Predictions of a model fitted to DFT for real and hypothetical materials

amorphous 36.8ZrO2-32.2TiO2-14.9La2O3-16.1SiO2 (mol%) by ML-DFT (r2SCAN) (remark: a learned potential made the glass) → static k value 21.0
amorphous Al67Ge19Sr14 oxide by ML-DFT (r2SCAN) (remark: a learned potential made the glass) → static k value 9.0
amorphous 55.9Ta2O5-30.5SiO2-13.6Bi2O3 (mol%) by ML-DFT (r2SCAN) (remark: a learned potential made the glass) → static k value 16.2
amorphous Hf38Zr35Pb19La8 oxide by ML-DFT (r2SCAN) (remark: a learned potential made the glass) → static k value 22.2
amorphous Si71Ca20B9 oxide by ML-DFT (r2SCAN) (remark: a learned potential made the glass) → static k value 5.58
amorphous 49.1SiO2-22.7P2O5-17.2CaO-11MgO (mol%) by ML-DFT (r2SCAN) (remark: a learned potential made the glass) → static k value 5.40
amorphous Co78H22 (ρ = 2.260 g/cm³) by ML-DFT (r2SCAN) (remark: a learned potential made the glass) → static k value 14.0
amorphous Hf75Mo25 oxynitride with 32% N by ML-DFT (r2SCAN) (remark: a learned potential made the glass) → static k value 22.9
amorphous Zn45Ga44In11 oxide by ML-DFT (r2SCAN) (remark: a learned potential made the glass) → static k value 12.5
amorphous 97Ta2O5-3Al2O3 (mol%) by ML-DFT (r2SCAN) (remark: a learned potential made the glass) → static k value 18.6
amorphous B81Nb19 oxide by ML-DFT (r2SCAN) (remark: a learned potential made the glass) → static k value 6.05
amorphous As22Se51Te18S9 by ML-DFT (r2SCAN) (remark: a learned potential made the glass) → static k value 14.2
amorphous Si67Ga33 oxynitride with 25% N by ML-DFT (r2SCAN) (remark: a learned potential made the glass) → static k value 6.93
amorphous 91.9ZnO-8.1Ga2O3 (mol%) by ML-DFT (r2SCAN) (remark: a learned potential made the glass) → static k value 12.0
amorphous 91.8SiO2-5.2TiO2-2.1Al2O3-1B2O3 (mol%) by ML-DFT (r2SCAN) (remark: a learned potential made the glass) → static k value 4.04
amorphous 62Al2O3-38B2O3 (mol%) by ML-DFT (r2SCAN) (remark: a learned potential made the glass) → static k value 6.57
amorphous B95Al5 oxide by ML-DFT (r2SCAN) (remark: a learned potential made the glass) → static k value 3.68
amorphous 68.5HfO2-10.5Y2O3-21CaO (mol%) by ML-DFT (r2SCAN) (remark: a learned potential made the glass) → static k value 17.9
amorphous La0.5Y0.5O1.186N0.209 by ML-DFT (r2SCAN) (remark: a learned potential made the glass) → static k value 23.5
amorphous 42.9Y2O3-35.7HfO2-21.4WO3 (mol%) by ML-DFT (r2SCAN) (remark: a learned potential made the glass) → static k value 18.6
amorphous Ge26Te74 by ML-DFT (r2SCAN) (remark: a learned potential made the glass) → static k value 28.2
amorphous 44ZnO-42HfO2-14TiO2 (mol%) by ML-DFT (r2SCAN) (remark: a learned potential made the glass) → static k value 18.7
amorphous Si0.69Ba0.31O1.029N0.441 by ML-DFT (r2SCAN) (remark: a learned potential made the glass) → static k value 9.6
amorphous Zn21Si15Se64 by ML-DFT (r2SCAN) (remark: a learned potential made the glass) → static k value 8.5
amorphous 93Y2O3-7Al2O3 (mol%) by ML-DFT (r2SCAN) (remark: a learned potential made the glass) → static k value 17.7
amorphous 52SiO2-48ZnO (mol%) by ML-DFT (r2SCAN) (remark: a learned potential made the glass) → static k value 7.20
amorphous Ge28Te42Se30 by ML-DFT (r2SCAN) (remark: a learned potential made the glass) → static k value 16.3
amorphous Hf41Ta33Al22Sc4 oxide by ML-DFT (r2SCAN) (remark: a learned potential made the glass) → static k value 16.5
amorphous 34.7SnO2-34.7GeO2-28.6ZnO-2In2O3 (mol%) by ML-DFT (r2SCAN) (remark: a learned potential made the glass) → static k value 12.3
amorphous Ge16S31Te53 by ML-DFT (r2SCAN) (remark: a learned potential made the glass) → static k value 18.1
amorphous Ca84Ta16 oxide by ML-DFT (r2SCAN) (remark: a learned potential made the glass) → static k value 14.7
amorphous 43.3Nb2O5-42.5GeO2-14.2B2O3 (mol%) by ML-DFT (r2SCAN) (remark: a learned potential made the glass) → static k value 12.5